# Properties predicted by machine learning for materials that may not exist

Task: estimate the ML-r2SCAN and r2SCAN+rVV10 result for Ba3As14 [P21/c].
Answer: electronic part of the relative permittivity (εel) 9

Task: estimate the ML-r2SCAN and r2SCAN+rVV10 result for K2ZnTe2 [P42/mcm].
Answer: electronic part of the relative permittivity (εel) 4.7

Q: What does ML-HSE06 give for ZnInAlSe4 [I-4]?
A: The electronic part of the relative permittivity (εel) is 6.0.

Task: estimate the ML-r2SCAN result for CuMg2AlSe4 [Pmn2_1].
Answer: ε∞ (r2SCAN) 5.4

Task: estimate the ML-r2SCAN result for ordered K0.5Na0.5Zn4P3 [R-3m].
Answer: electronic part of the relative permittivity (εel) 10

Task: estimate the ML-r2SCAN result for C30H40N2O2S4 [P-1].
Answer: ε∞ (r2SCAN) 3.1

Q: What does ML-r2SCAN+rVV10 and PBEsol+U give for EuI2 [Pnma]?
A: The electronic part of the relative permittivity (εel) is 4.6.

Task: estimate the ML-r2SCAN result for NaLa5Se8 [I-4].
Answer: ε∞ (r2SCAN) 7.8

Task: estimate the ML-r2SCAN result for Ca2YBiO6 [R3].
Answer: electronic part of the relative permittivity (εel) 4.1

Task: estimate the ML-r2SCAN result for BaHg3Ti4O12 [R-3].
Answer: ε∞ (r2SCAN) 6.8

Q: What does ML-HSE06 give for Rb2SiOS2 [C2/m]?
A: The electronic part of the relative permittivity (εel) is 2.9.

Q: What does ML-r2SCAN and r2SCAN+rVV10 give for Tl2CdSnSe4 [I-42m]?
A: The electronic part of the relative permittivity (εel) is 9.

Q: What does ML-HSE06, on the structure from LAK give for RaSmCdPSe2 [Cmcm]?
A: The electronic contribution to the relative permittivity at the HSE06 level is 6.9.

Task: estimate the ML-HSE06 result for TlSbTeSe [P-1].
Answer: electronic part of the relative permittivity (εel) 18

Task: estimate the ML-HSE06 result for Ho2SiO4(CN2) [P2_1/c].
Answer: electronic part of the relative permittivity (εel) 3.5

Q: What does ML-r2SCAN give for Al2MoH2O6 [P-1]?
A: The electronic part of the relative permittivity (εel) is 4.0.

Task: estimate the ML-r2SCAN result for Mg(OH)Cl [P6_3mc].
Answer: electronic part of the relative permittivity (εel) 2.7

Q: What does ML-r2SCAN and PBEsol+U give for Y9Ga5Pb8S32 [I-42m]?
A: The electronic part of the relative permittivity (εel) is 9.

Task: estimate the ML-HSE06 result for MgZn2WO6 [R3].
Answer: electronic part of the relative permittivity (εel) 4.3

Task: estimate the ML-r2SCAN and HSE06 result for Ba2HoNbO6 [P-1].
Answer: electronic part of the relative permittivity (εel) 4.2

Task: estimate the ML-r2SCAN result for BiNb7O19 [P-6c2].
Answer: electronic part of the relative permittivity (εel) 6.0

Task: estimate the ML-r2SCAN and r2SCAN+rVV10 result for Sr4Ta4W7Br14O29 [R-3].
Answer: electronic part of the relative permittivity (εel) 4.3

Task: estimate the ML-r2SCAN and r2SCAN+rVV10 result for MoS3 [P2_1/m].
Answer: electronic part of the relative permittivity (εel) 11

Q: What does ML-r2SCAN give for Cs2Ca3Re4N12 [R3m]?
A: The electronic part of the relative permittivity (εel) is 4.7.

Task: estimate the ML-HSE06 result for ZrTi2Cd3O9 [P-1].
Answer: electronic part of the relative permittivity (εel) 5.0

Q: What does ML-r2SCAN+U and HSE06 give for SrZnNi2F8 [Cmmm]?
A: The electronic part of the relative permittivity (εel) is 2.2.

Q: What does ML-r2SCAN+U and HSE06 give for BeSiO3 [Aem2]?
A: The electronic part of the relative permittivity (εel) is 2.5.

Q: What does ML-HSE06 give for BaCaNF [R3m]?
A: The electronic part of the relative permittivity (εel) is 4.3.

Q: What does ML-HSE06 give for Gd3CI4Cl [P-3m1]?
A: The electronic part of the relative permittivity (εel) is 5.5.

Task: estimate the ML-r2SCANh result for SmOF [R-3m].
Answer: electronic part of the relative permittivity (εel) 3.2

Q: What does ML-HSE06, on the structure from r2SCAN+U give for CaLa(O2)2F [Cmcm]?
A: The electronic part of the relative permittivity (εel) is 3.0.

Q: What does ML-r2SCAN give for Mg(ONa)2 [P2_12_12_1]?
A: The electronic part of the relative permittivity (εel) is 2.7.